{"compound": "RbAs2Se3", "space_group": "Pnma", "system": "Br on Se's site", "method": "ML-HSE06", "remark": "further charges may be stable", "(+/0) level relative to the valence band maximum [eV]": 1.29}